Estimates for ideal, clean interfaces

## cubic ZnS(100) covered by cubic NdPt₂(100)
ML-estimated r²SCAN+rVV10 results
remark: this method failed a lab check: work of separation
ideal work of separation (W_sep): 2.37 J/m2

## rhombohedral KErS₂(101̄4) covered by trigonal CaI₂(0001)
ML-estimated r²SCAN+rVV10 results
ideal work of separation (W_sep): 0.22 J/m2

## cubic MgAu(111) covered by cubic NdHg(110)
ML-estimated r²SCAN+rVV10 results
ideal work of separation (W_sep): 1.94 J/m2

## monoclinic AlGa₃N₄(010) [wurtzite (11-20)] covered by hexagonal WC(112̄0)
ML-estimated r²SCAN+rVV10 results
remark: this method failed a lab check: work of separation
ideal work of separation (W_sep): 2.91 J/m2